Neural-network predictions for real and hypothetical materials (not first-principles results)

[ML-r²SCAN with HSE06 band edges] TaRh3 on GaN(000-1) (remark: this method failed a lab check): ΦBp = 2.01 eV
[ML-HSE06] AgAuO2 (#14), chlorine-for-oxygen substitution (remark: further charges may be stable): (0/-1) level's depth below the conduction band minimum = 0.30 eV
[ML-r²SCAN+rVV10] Sr3Ac3Sn3Sb7P2 (#51): CIE 1976 lightness = 72.2
[ML-r²SCAN + spin-orbit coupling] KAs3O8 (C2/m): valence-band spin splitting = 0.00 meV
[ML-r²SCAN+rVV10] C10H15P5O4 (#4): density of states effective mass of holes = 8.9 m_e
[ML-r²SCAN+U] Rb2NiF4 (#139): ZPVE = 37.7 meV/atom
[ML-r2SCAN] Pd3Ce2S2 (I213): E_coh with spin-orbit coupling = 5.04 eV/atom
[ML-r²SCAN+rVV10] SrCdSb2 (#139): elastic constant C11 = 87 GPa
[ML-r2SCAN] NaSr3NbO6 (P2): centre of the most intense infrared absorption band = 347 cm⁻¹
[ML-r2SCAN] V4Fe3Ru2 (P-3m1): DOS at the Fermi level = 0.67 per eV per atom
[ML-r²SCAN with HSE06 band edges] In3O3N (#166), antisite nitrogen on the oxygen sublattice, optimal growth conditions for forming the defect (remark: further charges may be stable): formation energy at the VBM for charge state +1 = 1.99 eV
[ML-r²SCAN+rVV10] Si24H18ClCo2KO8 (#2): Poisson ratio (ν) = 0.250
[ML-r2SCAN] Ga2NpS4 (#126): valence-band hole effective mass within the ab plane = 3.9 m_e
[ML-r2SCAN] NiRh3Si3 (#148): reflectivity (650 nm) = 49.1 %
[ML-r2SCAN] Sc9In3Cu3Ge9Ir4 (#157): first (lowest) plasmon energy = 15.7 eV
[ML-r2SCAN] Ga2Te3 (#156): bandgap (r2SCAN, SOC not included) = 0.32 eV